At the ML-r2SCAN level, Pt2 Ru1 Sc3 (P4/mmm, #123) (remark: without LO-TO splitting) shows a maximum zone-center phonon frequency (no LO-TO splitting) of 275 cm⁻¹.

At the ML-r²SCAN+rVV10 level, Ce1 Cs1 Li1 S3 (P2_1/m, #11) (remark: without LO-TO splitting) shows a maximum zone-center phonon frequency (no LO-TO splitting) of 400 cm⁻¹.

According to ML-r²SCAN+rVV10, Ba2 Cr5 S10 (P-1, #2) (remark: without LO-TO splitting) has a maximum zone-center phonon frequency (no LO-TO splitting) of 382 cm⁻¹.

At the ML-r2SCAN level, Mn1 Ru3 (Pmmn, #59) (remark: without LO-TO splitting) shows a maximum zone-center phonon frequency (no LO-TO splitting) of 252 cm⁻¹.

According to ML-HSE06, Bi3 K2 Mg1 O12 Ta1 (P-42_1m, #113) (remark: without LO-TO splitting) has a maximum zone-center phonon frequency (no LO-TO splitting) of 786 cm⁻¹.

According to ML-r²SCAN+U, Mg1 Mn1 O6 Sc2 (R-3, #148) (remark: without LO-TO splitting) has a maximum zone-center phonon frequency (no LO-TO splitting) of 680 cm⁻¹.

At the ML-r²SCAN+U level, As1 O5 W1 (C2/c, #15) (remark: without LO-TO splitting) shows a maximum zone-center phonon frequency (no LO-TO splitting) of 994 cm⁻¹.

At the ML-r2SCAN level, Sr4Mg2V6Se21 (P212121) (remark: without LO-TO splitting) shows a maximum zone-center phonon frequency (no LO-TO splitting) of 390 cm⁻¹.